Approximate values from a learned model for known or invented materials (not simulated directly)

ML-r²SCAN+rVV10 with HSE06 band edges predicts that Fm-3m BaO(100) on Pnma LaFeO3(001), fit 2 has a valence-band offset (BaO minus LaFeO3) of 0.48 eV.
ML-r²SCAN+rVV10 with HSE06 band edges predicts that orthorhombic Sc2S3(001) on top of cubic BaSnO3(100) has a valence-band offset (Sc2S3 minus BaSnO3) of 1.90 eV.
ML-r²SCAN+rVV10 with HSE06 band edges predicts that the point defect Mg_In in indium(III) phosphide (InP) [No. 186] (remark: further charges may be stable) has a (-1/0) thermodynamic transition level above the valence band edge of 0.05 eV.
ML-r²SCAN predicts that CsBeH3 [C2/m] has a B_0 of 15.7 GPa.
an ML model of a learned potential predicts that amorphous Si41Sr31Al28 oxynitride with 30% N has a ρ of 3.40 g/cc.
ML-HSE06 + SOC gives the In0.25Ga0.75As0.1875Sb0.8125/InAs1−xPx (x = 0.375) heterojunction on InP(001) (remark: this method failed a lab check) a conduction-band offset (InAs0.625P0.375 minus In0.25Ga0.75As0.1875Sb0.8125) of -0.57 eV.
ML-r²SCAN+rVV10 predicts that the (100) facet of CN2S2Cl2 [No. 11] (from the bulk band edges) has an E_vac − E_VBM of 6.59 eV.
ML-HSE predicts that the (101) facet of Mg2Pd4Zr3Sb2 [No. 121] (from the bulk band edges) has an E_vac − E_VBM of 4.17 eV.
ML-r²SCAN+rVV10 with HSE06 band edges predicts that Ir(001) bonded to LaGaO3(120) (orthorhombic perovskite structure) has an n-type Schottky barrier of 2.82 eV.
ML-HSE06 + SOC gives the AlxGa1−xSb (x = 0.875)/MgS1−xTex (x = 0.625) heterojunction on GaSb(001) (remark: this method failed a lab check) a conduction-band offset (MgS0.375Te0.625 minus Al0.875Ga0.125Sb) of -0.06 eV.
ML-r²SCAN predicts that Sn2AgPd [No. 12] has a G-modulus of 27.5 GPa.
ML-r²SCAN gives ZnAuMg2 [No. 225] a ΔE_f of -0.35 eV atom⁻¹.
ML-r²SCAN+rVV10 with HSE06 band edges gives 1L PtS2 contacted by TaN(100) (remark: this method failed a lab check) an n-type Schottky barrier of 1.13 eV.
ML-r²SCAN+rVV10 gives double-layer VOBr2 (remark: this method failed a lab check) a W_sep of 0.235 J m-2.
ML-r²SCANh gives BaCuSe2O6 [No. 14] a ΔE_f of -1.46 eV atom⁻¹.
ML-r²SCAN predicts that the (100) facet of Zn3Ag4 [No. 139] has a γ_surf of 1.03 J m-2.
ML-r²SCAN+rVV10 with HSE06 band edges predicts that the point defect P_Ba in ThCeBa2P4 [No. 10] (under the most favorable growth conditions for the defect) (remark: further charges may be stable) has a formation energy for E_F in the middle of the band gap of 2.22 eV.
ML-r²SCAN+rVV10 with HSE06 band edges predicts that tetragonal CuAl2(211)/cubic BaS(100) (remark: this method failed a lab check) has an n-type Schottky barrier of 0.50 eV.
ML-r²SCAN+rVV10 predicts that As2TeSe2 [No. 14] has a B_0 of 20.8 GPa.
ML-r²SCAN+U predicts that Mo8Mn4LaCa3O25 [No. 65] has a B_0 of 184 GPa.
ML-HSE06 + SOC gives the AlP/GaAs1−xSbx (x = 0.3125) heterojunction on GaAs(001) (remark: this method failed a lab check) a valence-band offset (AlP minus GaAs0.6875Sb0.3125) of -1.42 eV.
ML-r²SCAN predicts that AlLa3SrSi3 [No. 25] has a ħω_p of 2.08 eV.
an ML model of a dielectric-dependent hybrid + SOC predicts that the BaTiO3/LaGaO3 heterojunction on PrScO3(001) (remark: this method failed a lab check) has a valence-band offset (BaTiO3 minus LaGaO3) of 0.32 eV.
ML-HSE06 with spin-orbit coupling where it matters, over all directions gives In6Te2Pb2SeS8 [No. 173] an average electron effective mass of 0.61 m_e.
ML-r²SCAN predicts that MnInZrS3 [Cmcm] has a predicted band-gap energy of 0.00 eV.
ML-r²SCAN+rVV10 predicts that tetragonal Pt3Ge(112) on a hexagonal AlN(10-10) substrate (remark: this method failed a lab check) has an ideal work of separation of 2.70 J m-2.
ML-r²SCAN+rVV10 with HSE06 band edges gives fcc Ni(111)/rhombohedral CaPdF6(01-12) (remark: this method failed a lab check) an n-type Schottky barrier of 0.90 eV.
ML-r²SCAN+rVV10 predicts that GaLaSrSe4 [No. 11] has a ΔE_f of -1.75 eV atom⁻¹.
ML-r²SCAN+rVV10 gives bcc Cs(110) on a cubic CdSe(110) substrate (remark: this method failed a lab check) an ideal work of separation of 0.73 J m-2.
ML-r²SCAN predicts that the (110) facet of Al4GaSb5 [No. 44] has a γ_surf of 0.64 J m-2.
an ML model of a dielectric-dependent hybrid + SOC predicts that β-In0.25Ga1.75O3/β-Al0.75Ga1.25O3 on β-In0.25Ga1.75O3(010) (remark: this method failed a lab check) has a conduction-band offset (β-Al0.75Ga1.25O3 minus β-In0.25Ga1.75O3) of 0.91 eV.
ML-r²SCAN+D3 gives amorphous Si–Sb–Se (58 at.% Si, 13 at.% Sb and 29 at.% Se) (remark: a learned potential made the glass) a predicted E_gap (excl. tail states) of 1.50 eV.